Neural-network predictions for real and hypothetical materials

Task: estimate the ML-r2SCAN+rVV10 result for NdO(OH) (P2₁, monoclinic).
Answer: hole eff. mass 2.03 mₑ

Q: What does ML-r²SCAN give for LiCdScCl₆ (P-31c, trigonal)?
A: The hole eff. mass is 2.57 mₑ.

Task: estimate the ML-r2SCAN+U result for TlScCr2O8 (C2/m).
Answer: hole eff. mass 2.96 mₑ

Q: What does ML-r²SCAN give for Na₄TiFe₂S₃O₄ (P1, triclinic)?
A: The hole eff. mass is 4.4 mₑ.